{"formula": "BaSr2As2", "sg": "P-3m1", "case": "Na replacing Sr (Na_Sr)", "xc": "ML-DFT-HSE06", "remark": "further charges may be stable", "acceptor ionization energy (0/−) [eV]": 0.27}
{"formula": "ordered CuGaSe1.5S0.5", "sg": "C2", "case": "vacant Cu site (Va_Cu)", "xc": "ML-DFT-HSE06", "remark": "further charges may be stable", "acceptor ionization energy (0/−) [eV]": 0.04}
{"formula": "ordered Mg0.5Zn0.5Te", "sg": "I-42d", "case": "Ni replacing Mg (Ni_Mg)", "xc": "ML-DFT-HSE06", "remark": "further charges may be stable", "acceptor ionization energy (0/−) [eV]": 1.48}
{"formula": "Bi2(SeO3)3", "sg": "P21/c", "case": "N replacing O (N_O)", "xc": "ML-DFT-HSE06", "remark": "further charges may be stable", "acceptor ionization energy (0/−) [eV]": 1.52}
{"formula": "Ca3Ga2As4", "sg": "C2/c", "case": "vacant As site (Va_As)", "xc": "ML-DD-RSH-CAM", "remark": "further charges may be stable", "acceptor ionization energy (0/−) [eV]": 0.66}
{"formula": "NaZnPO4", "sg": "P21/c", "case": "Li on Zn's site", "xc": "ML-DFT-HSE06", "remark": "further charges may be stable", "acceptor ionization energy (0/−) [eV]": 0.87}
{"formula": "CuCdAlTe3", "sg": "Cm", "case": "Li on Cd's site", "xc": "ML-DFT-HSE06", "remark": "further charges may be stable", "acceptor ionization energy (0/−) [eV]": 0.05}
{"formula": "AgZnGaTe3", "sg": "Cm", "case": "S replacing Te (S_Te)", "xc": "ML-DD-RSH-CAM", "remark": "further charges may be stable", "acceptor ionization energy (0/−) [eV]": 1.23}
{"formula": "SrLaCrGeO6", "sg": "F-43m", "case": "N replacing O (N_O)", "xc": "ML-r2SCAN+rVV10 with HSE06 band edges", "remark": "further charges may be stable", "acceptor ionization energy (0/−) [eV]": 1.74}
{"formula": "Bi12SiO20", "sg": "I23", "case": "Al on Si's site", "xc": "ML-r2SCAN with HSE06 band edges", "remark": "further charges may be stable", "acceptor ionization energy (0/−) [eV]": 0.42}
{"formula": "ordered MgSn0.5Si0.5As2", "sg": "I-4", "case": "Ga replacing Sn (Ga_Sn)", "xc": "ML-r2SCAN+rVV10 with HSE06 band edges", "remark": "further charges may be stable", "acceptor ionization energy (0/−) [eV]": 0.06}
{"formula": "NaAsF6", "sg": "R-3", "case": "S replacing As (S_As)", "xc": "ML-DD-RSH-CAM", "remark": "further charges may be stable", "acceptor ionization energy (0/−) [eV]": 9.16}